Estimates, from a fitted model

Columns: ML-estimated enthalpy of formation [eV atom⁻¹]; ML-estimated atomic volume [Å³ per atom]; ML-estimated Debye temperature [K]
CaAg2Br4 = -1.28 27.5 150
CeAlNi2 = -0.51 16.94 260
EuBr3 = -2.03 30.1 150
ZnHf2O5 (Cmcm) = -3.32 12.95 400
Mg3Al5 = -0.05 18.96 440
HfGaFeO5 = -2.61 11.73 490
Rh2NbGa = -0.63 14.68 320
La2Tc2O7 = -2.75 12.89 440